Predictions of a model fitted to DFT (not calculations)

We ran ML-r²SCAN+rVV10 on amorphous Ta0.66Si0.2Zr0.14O1.609N0.481 (remark: a learned potential made the glass) and found that its density (d) is 6.93 g/cc.

We ran ML-DFT-r2SCAN on ScV4Ru5 (P4/mmm) and found that its shear modulus of elasticity is 96 GPa.

We ran ML-DFT-r2SCAN on Ba8Au3Si43 (R32) and found that its shear modulus of elasticity is 48.3 GPa.

When amorphous Nb47Ti35Si18 oxide is calculated with ML-r²SCAN+rVV10 (remark: a learned potential made the glass), the formation energy relative to the pure elements is -3.00 eV atom⁻¹.